Machine-learning estimates for real and hypothetical materials (not first-principles results):

According to ML-r2SCAN, cubic BaSiF6 (F-43m) has a conduction-band effective mass of 0.56 m_0.

At the ML-r²SCAN+U level, Li4MnPtO6 (C2) shows a conduction-band effective mass of 3.0 m_0.

At the ML-r2SCAN level, rhombohedral calcium hafnium oxide (Ca4HfO6) (R-3c) shows a conduction-band effective mass of 1.48 m_0.

According to ML-HSE06 with spin-orbit coupling where it matters, over all directions, triclinic magnesium indium fluoride (MgInF5) (P-1) has a conduction-band effective mass of 0.58 m_0.

According to ML-r2SCAN, Pb3V2O8 (C2) has a conduction-band effective mass of 2.64 m_0.

At the ML-r²SCAN+rVV10 level, monoclinic BiHgO2Cl (P21/m) shows a conduction-band effective mass of 0.59 m_0.

At the ML-r²SCAN+rVV10 level, monoclinic silver copper bromide (AgCuBr2) (Cm) shows a conduction-band effective mass of 0.31 m_0.

At the ML-r2SCAN level, Li3Ce2Ag2Te3F25 (C2/m) shows a conduction-band effective mass of 48 m_0.

At the ML-r²SCAN+U level, triclinic Mn2V9GaP6O34 (P-1) shows a conduction-band effective mass of 15.3 m_0.

At the ML-HSE06 with spin-orbit coupling where it matters, over all directions level, orthorhombic HfGe2S4 (Pnma) shows a conduction-band effective mass of 0.63 m_0.

According to ML-r²SCAN+rVV10, orthorhombic barium dysprosium telluride (BaDy2Te4) (Pnma) has a conduction-band effective mass of 0.41 m_0.

At the ML-r²SCAN+rVV10 level, monoclinic cesium vanadium selenide (Cs4V2Se7) (C2/m) shows a conduction-band effective mass of 2.8 m_0.

At the ML-r2SCAN level, La2BiAl3O9 (P-3c1) shows a conduction-band effective mass of 0.79 m_0.

According to ML-r²SCAN+rVV10, monoclinic Cs16TiSn3Se4O12 (P21/c) has a conduction-band effective mass of 0.49 m_0.

At the ML-r2SCAN level, orthorhombic rubidium zinc fluoride (Rb4Zn3F10) (Cmce) shows a conduction-band effective mass of 0.52 m_0.

At the ML-HSE06 + spin-orbit coupling level, Sb3Te2Se (P-3m1) shows a conduction-band effective mass of 0.164 m_0.